{"compound": "β-Al0.75In0.25GaO3/β-Al1.25In0.25Ga0.5O3, strained to β-Al1.5In0.5O3 (001)", "method": "an ML model of a dielectric-dependent hybrid + spin-orbit coupling", "remark": "this method failed a lab check", "VBM of β-Al0.75In0.25GaO3 relative to β-Al1.25In0.25Ga0.5O3 [eV]": 0.20}
{"compound": "β-AlGaO3/β-Al1.5Ga0.5O3, strained to β-Al0.5Ga1.5O3 (−201)", "method": "an ML model of a dielectric-dependent hybrid + spin-orbit coupling", "remark": "this method failed a lab check", "VBM of β-AlGaO3 relative to β-Al1.5Ga0.5O3 [eV]": 0.19}
{"compound": "KTaO3/SrHfO3, strained to SrTiO3 (001)", "method": "an ML model of a dielectric-dependent hybrid + spin-orbit coupling", "remark": "this method failed a lab check", "VBM of KTaO3 relative to SrHfO3 [eV]": 0.08}
{"compound": "β-Al0.5In0.25Ga1.25O3/β-Al1.25In0.25Ga0.5O3, strained to β-Ga2O3 (001)", "method": "an ML model of a dielectric-dependent hybrid + spin-orbit coupling", "remark": "this method failed a lab check", "VBM of β-Al0.5In0.25Ga1.25O3 relative to β-Al1.25In0.25Ga0.5O3 [eV]": 0.29}
{"compound": "SrTiO3/YScO3, strained to KNbO3 (001)", "method": "an ML model of a dielectric-dependent hybrid + spin-orbit coupling", "remark": "this method failed a lab check", "VBM of SrTiO3 relative to YScO3 [eV]": 0.32}
{"compound": "Ca0.5Pb0.5SnO3/SrHf0.75Ti0.25O3, strained to SrTiO3 (001)", "method": "an ML model of a dielectric-dependent hybrid + spin-orbit coupling", "remark": "this method failed a lab check", "VBM of Ca0.5Pb0.5SnO3 relative to SrHf0.75Ti0.25O3 [eV]": 1.18}
{"compound": "LaIn0.25Lu0.75O3/LaAl0.25Sc0.75O3, strained to SrTiO3 (001)", "method": "an ML model of a dielectric-dependent hybrid + spin-orbit coupling", "remark": "this method failed a lab check", "VBM of LaIn0.25Lu0.75O3 relative to LaAl0.25Sc0.75O3 [eV]": 0.42}
{"compound": "Ca0.5Pb0.5Zr0.5Hf0.5O3/K0.5Ag0.5NbO3, strained to PbSnO3 (001)", "method": "an ML model of a dielectric-dependent hybrid + spin-orbit coupling", "remark": "this method failed a lab check", "VBM of Ca0.5Pb0.5Zr0.5Hf0.5O3 relative to K0.5Ag0.5NbO3 [eV]": 0.56}
{"compound": "PbTiO3/CaTiO3, strained to SrTiO3 (001)", "method": "an ML model of a dielectric-dependent hybrid + spin-orbit coupling", "remark": "this method failed a lab check", "VBM of PbTiO3 relative to CaTiO3 [eV]": 1.18}
{"compound": "β-Al1.5Ga0.5O3/β-AlGaO3, strained to β-Al0.25Ga1.75O3 (−201)", "method": "an ML model of a dielectric-dependent hybrid + spin-orbit coupling", "remark": "this method failed a lab check", "VBM of β-Al1.5Ga0.5O3 relative to β-AlGaO3 [eV]": -0.17}
{"compound": "β-In0.25Ga1.75O3/β-In2O3 on β-Al0.75Ga1.25O3(001)", "method": "an ML model of a dielectric-dependent hybrid + spin-orbit coupling", "remark": "this method failed a lab check", "VBM of β-In0.25Ga1.75O3 relative to β-In2O3 [eV]": -0.42}
{"compound": "β-Al0.5In0.25Ga1.25O3/β-Al1.5In0.5O3, strained to β-Ga2O3 (001)", "method": "an ML model of a dielectric-dependent hybrid + spin-orbit coupling", "remark": "this method failed a lab check", "VBM of β-Al0.5In0.25Ga1.25O3 relative to β-Al1.5In0.5O3 [eV]": 0.34}
{"compound": "Sr0.5Pb0.5Zr0.75Hf0.25O3/YInO3, strained to La0.5Y0.5ScO3 (001)", "method": "an ML model of a dielectric-dependent hybrid + spin-orbit coupling", "remark": "this method failed a lab check", "VBM of Sr0.5Pb0.5Zr0.75Hf0.25O3 relative to YInO3 [eV]": 0.59}
{"compound": "CaTiO3/CaSnO3, strained to Sr0.5Pb0.5SnO3 (001)", "method": "an ML model of a dielectric-dependent hybrid + spin-orbit coupling", "remark": "this method failed a lab check", "VBM of CaTiO3 relative to CaSnO3 [eV]": 0.91}
{"compound": "β-Al1.5In0.25Ga0.25O3/β-AlGaO3, strained to β-AlIn0.5Ga0.5O3 (010)", "method": "an ML model of a dielectric-dependent hybrid + spin-orbit coupling", "remark": "this method failed a lab check", "VBM of β-Al1.5In0.25Ga0.25O3 relative to β-AlGaO3 [eV]": -0.21}
{"compound": "NaTaO3/PbSnO3, strained to YAl0.5Lu0.5O3 (001)", "method": "an ML model of a dielectric-dependent hybrid + spin-orbit coupling", "remark": "this method failed a lab check", "VBM of NaTaO3 relative to PbSnO3 [eV]": -0.83}